{"compound": "Ta3WNi4B4", "space_group": "Pmn21", "method": "ML-r2SCAN", "density [g/cm³]": 13}
{"compound": "MgCl2", "space_group": "Ibam", "method": "ML-r2SCAN+rVV10", "distance to the next conduction band [eV]": 1.4}
{"compound": "BaGeVO₅", "space_group": "#15", "method": "ML-r2SCAN+U shifted to the HSE06 gap", "efficiency of an ideal solar cell 0.5 μm thick by direct absorption [%]": 7}
{"compound": "Zr₃ZnP₂", "space_group": "#194", "method": "ML-r2SCAN", "cohesive energy [eV/atom]": 5.4}
{"compound": "V3Se3Th", "space_group": "Cm", "method": "ML-r2SCAN", "remark": "probably metallic, and in good metals electrons carry most of the heat", "minimum lattice thermal conductivity [W/(m K)]": 0.68}
{"compound": "Ba₂CuZn₄Ta₃", "space_group": "#115", "method": "ML-r2SCAN", "absorption of a small sphere in water (400 to 700 nm) [μm²/μm³]": 17}
{"compound": "C18H33N3O5", "space_group": "P1", "method": "ML-r2SCAN+rVV10", "distance to the next conduction band [eV]": 0.2}
{"compound": "Sc₃AcAl₄O₁₂", "space_group": "#139", "method": "ML-HSE06", "density [g/cm³]": 5.5}